This document contains no calculations or measurements, only machine-learned estimates of what each named method would give. Some random noise has been added.

The ML-estimated HSE06 hybrid DFT value of the binding energy (positive if they attract) (between neutral defects) for the (Ba_Si–S_Si) defect complex in zinc-blende SiGe (F4̄3m, No. 216, compositionally ordered alloy) is 1.5 eV.
Going by ML-estimated r2SCAN meta-GGA, the work of separation after relaxation for an interface holding 4.7 atoms/nm² of sulfur between Ag (111) and Pd<sub>2</sub>Si (10-11) (remark: not checked against measurements) should be about 0.64 J/m².
For the defect in diamond-cubic germanium (Fd-3m, no. 227) made by adding the Na_i defect to a monovacancy with three In substituted in its first shell, ML-estimated HSE06 hybrid DFT gives the trap binding energy (last interstitial only, all species neutral, positive if trapped) as about 1.2 eV.
ML-estimated HSE06 hybrid DFT | Br on O's site next to interstitial Ni in rutile TiO2 (P42/mnm) | pairing energy (positive = bound) for neutral defects | -0.3 eV
With ML-estimated r2SCAN meta-GGA, the best-site segregation energy (interface minus semiconductor interior) for an interface between a-Ga<sub>2</sub>O<sub>3</sub> and Si<sub>3</sub>Ge (001) containing an extra hafnium atom between lattice sites (remark: an idealized interface; a learned potential made the glass) is about -4.7 eV.
If ML-estimated r²SCAN+rVV10 is used for the Sn (100)-on-V-terminated V<sub>2</sub>AlC (0001) interface carrying 5.2 nitrogen atoms per square nanometre (remark: this method has passed no lab check, and failed one on pairs that react), the resulting interfacial work of separation (both surfaces relaxed, impurity retained by the one that binds it more strongly) is about 1.9 J/m².
Next is a nearest-neighbor Ta_i–Ru_Si pair in zincblende Si0.5Ge0.5 (ordered alloy structure), where ML-estimated HSE06 hybrid DFT puts the pair binding energy for neutral pair from neutral constituents (energy released on pairing) at 1.97 eV.
Property: relaxed work of separation (cost per unit area of detaching the film, with the impurity on the more favourable face); system: the K (110)/MoC (10-11) interface after the addition of 1.2e15 oxygen atoms per square centimetre (remark: not checked against measurements); ML-estimated r2SCAN meta-GGA value: 2.03 J/m².
For the E_bind for neutral defects (energy released on pairing) for the complex formed by Li replacing Si and interstitial Mo (Li_Si–Mo_i) in orthorhombic disilicon dinitride oxide (No. 36), the ML-estimated HSE06 hybrid DFT value is 7.6 eV.
Result for one cobalt atom in an interstitial position placed at the Sn-on-Ge (001) interface (remark: an idealized interface), ML-estimated r2SCAN meta-GGA level, segregation energy (dopant energy at the best interface site minus that inside the semiconductor): -2.27 eV.
Property: binding energy (positive if they attract) (between neutral defects); system: a F monovacancy complexed with Re at the Ca position (V_{F}–Re_{Ca}) in CaF2 (Fm-3m); ML-estimated HSE06 hybrid DFT value: about -0.4 eV.
Property: segregation energy (dopant energy at the best interface site minus that inside the semiconductor); system: an interstitial zirconium atom sitting between the a-Sc<sub>0.9</sub>Al<sub>0.1</sub>O<sub>1.5</sub> film and the Si (001) surface (remark: an idealized interface; a learned potential made the glass); ML-estimated r2SCAN meta-GGA value: -3.51 eV.
